Estimated by a model fitted to DFT

* Pm-3n Nb3Sn (100)/P-6m2 MoP (0001) interface: ML-predicted r2SCAN+rVV10 interfacial work of separation 4.32 J m-2